Estimates for ideal, clean interfaces

| Crystal | Functional | Remark | Work of separation [J/m²] |
|---|---|---|---|
| P63/mmc WS2(0001) on Fm-3m AgBr(100) | ML-estimated r²SCAN+rVV10 | - | 0.36 |
| film of TlF(100) on RbCl(100) | ML-estimated r²SCAN+rVV10 | - | 0.24 |
| Fm-3m PbSe(111) on P-3m1 CaZn2As2(0001) | ML-estimated r²SCAN+rVV10 | - | 0.52 |
| film of AuSn(0001) on Ni₃P(110) | ML-estimated r²SCAN+rVV10 | - | 2.09 |
| In(101) on N-ended Ti3AlN(111) (antiperovskite structure) | ML-estimated r²SCAN+rVV10 | this method has passed no lab check, and failed one on pairs that react | 1.52 |
| film of Co₂MnGa(110) on ThNiSn(110) | ML-estimated r²SCAN+rVV10 | this method failed a lab check: work of separation | 2.92 |
| Pmmn Cu3Sn(021) on Im-3m Nb(110) | ML-estimated r²SCAN+rVV10 | - | 3.36 |
| film of CoSi₂(111) on LaSb(100) | ML-estimated r²SCAN+rVV10 | - | 1.65 |